Estimates from a network trained on simulations.

Crystal & Space group & System & Functional & Remark & Result \\
\hline
Na (100) on PdTe2 (0001) & - & - & ML-r²SCAN+rVV10 & this method failed a lab check & interfacial work of separation 1.14 J/m2 \\
Mg5Te4S & I-4, #82 & Cl-for-S substitution, defect formation energy minimized over growth conditions & ML-r²SCAN+rVV10 with HSE06 band edges & further charges may be stable & formation energy for EF in the middle of the band gap 0.07 eV \\
Cu3Sn (021) on tetragonal HfO2 (001) & - & - & ML-r²SCAN+rVV10 & this method failed a lab check & interfacial work of separation 0.60 J/m2 \\
PbNiAtO6 & P312, #149 & Ni–At antisite pair, charge: 0 & ML-r²SCAN+U & - & formation energy of a close antisite pair 1.13 eV \\
Cu(001) on S-ended Ti2SC(0001) (211 MAX structure) & - & - & ML-r²SCAN+rVV10 & this method failed a lab check & interfacial work of separation 2.08 J/m2 \\
Cs2Li2Er2PuMn2O10 & P63/mmc, #194 & - & ML-HSE06 & 4f levels left out & predicted bandgap energy 2.42 eV \\
Im-3m Na(110) on P2/c InNbO4(010) & - & - & ML-r²SCAN+rVV10 & this method failed a lab check & interfacial work of separation 1.18 J/m2 \\
ZrSiS/α-In2Se3 monolayer (octahedral In down) contact & - & - & ML-r²SCAN+rVV10 & - & unrelaxed separation energy per unit area 0.33 J/m2 \\
Zn2TiO4 & Pmn21, #31 & - & ML-r2SCAN & - & formation energy from the elements -2.34 eV atom⁻¹ \\
K5Ti3Fe3H2S10 & Cc, #9 & - & ML-r2SCAN & - & electron band mass 10.0 m₀ \\
protoenstatite (MgSiO3) & - & - & ML-r2SCAN & - & static dielectric constant ε0 7.1 \\
glassy 64.2Ga2O3–19.3In2O3–16.5SnO2 (mol%) & - & - & ML-r²SCAN+rVV10 & a learned potential made the glass & formation energy per atom (E_form) -1.93 eV atom⁻¹ \\
cubic double perovskite Rb2KBiF6 & - & - & ML-HSE06 & - & high-frequency dielectric constant 2.09 \\
Al & Fm-3m & dilute Sn solute & ML-r2SCAN & - & solution energy E_sol (elemental solute reference) 1.14 eV \\
Ag2HgTiS4 & P-6, #174 & - & ML-r²SCAN+rVV10 & - & bulk elastic modulus 56 GPa \\
La & P63/mmc, #194 & isolated Nb solute atom & ML-r2SCAN & - & solution energy E_sol (elemental solute reference) 1.23 eV \\